Estimates for ideal, clean interfaces

ML-r2SCAN+rVV10 gives a Ti₂O(0001) [P3̄m1]/ThSe₂(001) [Pnma] junction (remark: this method failed a lab check: work of separation) a work of separation W_sep of 2.63 J/m2.

ML-r2SCAN+rVV10 gives C2/m Sr2Ru3O10(100) on Fm-3m Au(111) a work of separation W_sep of 0.65 J/m2.

ML-r2SCAN+rVV10 gives P4132 Ta3Al2C(100) on Fm-3m Ir(100) a work of separation W_sep of 5.47 J/m2.

ML-r2SCAN+rVV10 predicts that Fm-3m PbTe(110) on P4/nmm BaHBr(001) has a work of separation W_sep of 0.36 J/m2.

ML-r2SCAN+rVV10 gives a MoGe₂(001) [Pnma]/W₂C(101) [Pbcn] junction a work of separation W_sep of 4.54 J/m2.

ML-r2SCAN+rVV10 gives a HfC(100) [Fm3̄m]/Sc₅Si₃(0001) [P6₃/mcm] junction a work of separation W_sep of 1.94 J/m2.

ML-r2SCAN+rVV10 predicts that a Pd₁₃Te₃(111) [Fd3̄m]/Cu₃Au(111) [Pm3̄m] junction has a work of separation W_sep of 2.79 J/m2.

ML-r2SCAN+rVV10 predicts that R-3m MoB2(01-12) on I4/mcm Nb5Si3(110) has a work of separation W_sep of 5.04 J/m2.

ML-r2SCAN+rVV10 gives a CuAl₂(110) [I4/mcm]/CrB(010) [Cmcm] junction a work of separation W_sep of 4.41 J/m2.

ML-r2SCAN+rVV10 predicts that I41md NbAs(001) on Pm-3m FeNi3(110) has a work of separation W_sep of 5.29 J/m2.

ML-r2SCAN+rVV10 predicts that the Rh(111)/In₂O₃(112̄0) (corundum type) interface (remark: this method failed a lab check: a work of adhesion's change between two substrates) has a work of separation W_sep of 1.81 J/m2.

ML-r2SCAN+rVV10 gives a MoO₂(001) [P4₂/mnm]/TiS₃(001) [P2₁/m] junction (remark: this method failed a lab check: work of separation) a work of separation W_sep of 0.84 J/m2.

ML-r2SCAN+rVV10 predicts that a Fe(110) [Im3̄m]/BiF₃(100) [Pnma] junction (remark: this method failed a lab check: work of separation) has a work of separation W_sep of 1.04 J/m2.

ML-r2SCAN+rVV10 predicts that an YZn(111) [Pm3̄m]/PdHg(101) [P4/mmm] junction has a work of separation W_sep of 2.71 J/m2.

ML-r2SCAN+rVV10 predicts that an Ag(111) [Fm3̄m]/TbN(100) [Fm3̄m] junction (remark: this method failed a lab check: work of separation) has a work of separation W_sep of 1.24 J/m2.

ML-r2SCAN+rVV10 gives a NiSi(111) [Pnma]/Zr₂N₂S(0001) [P6₃/mmc] junction (remark: this method failed a lab check: work of separation) a work of separation W_sep of 2.14 J/m2.

ML-r2SCAN+rVV10 gives Fm-3m Pd(100) on P4/nmm PrOBr(001) (remark: this method failed a lab check: work of separation) a work of separation W_sep of 0.71 J/m2.

ML-r2SCAN+rVV10 predicts that an IrGe(011) [Pnma]/TiAl(001) [P4/mmm] junction has a work of separation W_sep of 4.23 J/m2.

ML-r2SCAN+rVV10 predicts that P42/nmc ZrO2(001) on P21/c NdS2(010) has a work of separation W_sep of 0.94 J/m2.

ML-r2SCAN+rVV10 predicts that a WP₂(010) [Cmc2₁]/IrGe(001) [Pnma] junction has a work of separation W_sep of 2.12 J/m2.

ML-r2SCAN+rVV10 predicts that an Ir(110) [Fm3̄m]/PrScO₃(101) [Pnma] junction (remark: this method failed a lab check: work of separation) has a work of separation W_sep of 2.43 J/m2.

ML-r2SCAN+rVV10 gives a ZrNi₃(101̄0) [P6₃/mmc]/YSi₂(101̄1) [P6/mmm] junction a work of separation W_sep of 3.39 J/m2.

ML-r2SCAN+rVV10 gives an AlB₂(101̄2) [P6/mmm]/ScAl₃(110) [Pm3̄m] junction a work of separation W_sep of 2.51 J/m2.

ML-r2SCAN+rVV10 predicts that a Cu₂SnTe₃(121) [Imm2]/ScB₂(112̄0) [P6/mmm] junction has a work of separation W_sep of 1.82 J/m2.

ML-r2SCAN+rVV10 gives Fm-3m CaF2(111) on Fm-3m Li2Te(111) a work of separation W_sep of 0.44 J/m2.

ML-r2SCAN+rVV10 predicts that a TaRu(101) [P4/mmm]/Co₂MnGa(100) [Fm3̄m] junction has a work of separation W_sep of 4.89 J/m2.

ML-r2SCAN+rVV10 predicts that a NbB₂(0001) [P6/mmm]/Pd₂Si(112̄1) [P6̄2m] junction has a work of separation W_sep of 4.11 J/m2.

ML-r2SCAN+rVV10 gives a K(100) [Im3̄m]/Rh₂O₃(100) [Pbcn] junction (remark: this method failed a lab check: work of separation) a work of separation W_sep of 1.53 J/m2.

ML-r2SCAN+rVV10 gives an Au(111) [Fm3̄m]/SrY₂O₄(100) [Pnma] junction (remark: this method failed a lab check: work of separation) a work of separation W_sep of 0.78 J/m2.

ML-r2SCAN+rVV10 gives an Ir(100) [Fm3̄m]/Rh₂P(111) [Fm3̄m] junction a work of separation W_sep of 3.88 J/m2.

ML-r2SCAN+rVV10 gives a Cu₃Sn(001) [Pmmn]/Nb₂Se(001) [C2/m] junction a work of separation W_sep of 1.15 J/m2.

ML-r2SCAN+rVV10 predicts that P63/mmc AlTi4N3(0001) on Fm-3m Pd(111) has a work of separation W_sep of 5.67 J/m2.